A fitted model's guesses for real and hypothetical materials

Crystal, Space group, System, Functional, Remark, Result
BeH6N2O6P2(110) surface, P2_1/c, -, ML-r²SCAN+rVV10, -, ionization energy 6.72 eV
SbSe2, C2, -, ML-r²SCAN+D4, -, mean lattice thermal conductivity with one isotope of each element at 300 K by the Boltzmann equation in r2SCAN 0.92 W/(m K)
In4K5S7Sb, Cmc2_1, -, ML-DFT (r2SCAN), -, electronic permittivity by r2SCAN 4.92
Cu3GeO5, P2/c, Cu_i center, ML-r²SCAN with HSE06 band edges, further charges may be stable, transition level above valence band (+1/0) 2.41 eV
Al(001)/ZrO2(210) (polar orthorhombic hafnia structure) stack, -, -, ML-r²SCAN+rVV10 with HSE06 band edges, -, electron barrier 1.34 eV
TiSi2(001) (Cmcm) on tetragonal BaMoO4(001), -, -, ML-r²SCAN+rVV10 with HSE06 band edges, this method failed a lab check, electron barrier 0.82 eV
Ba2IrNiPt3, R-3m, -, ML-DFT (r2SCAN), -, formation energy -0.51 eV/atom
Lu in contact with ZnO(10-10), -, -, ML-DFT (r2SCAN), -, interface energy -7.10 J/m²
Pt3GeSe5, P21/m, -, ML-r²SCAN+rVV10, -, bulk modulus 73 GPa
BiGaZr5, Pnma, -, ML-DFT (r2SCAN), -, shear modulus 45.7 GPa
N3Nb2Ta2(10-17) surface, R-3m, -, ML-DFT (r2SCAN), -, surface energy 1.85 J/m2
Cmc21 WP2(010) on P212121 BaGeO3(001), -, -, ML-r²SCAN+rVV10 with HSE06 band edges, this method failed a lab check, electron barrier 1.67 eV
Ni3Hg3Bi8Se15, R3, -, ML-r²SCAN+rVV10, -, bulk modulus 42.2 GPa
BaCuInZn2, R3m, -, ML-DFT (r2SCAN), -, plasma frequency 4.63 eV
GeLu3RhS8Sn, I-42m, -, ML-r²SCAN+rVV10, -, mean electron effective mass 0.99 m_e
crystalline HfTaC2 deposited on amorphous ZrO2, -, -, ML-DFT (r2SCAN), a learned potential made the glass; this method failed a lab check, effective work function 3.83 eV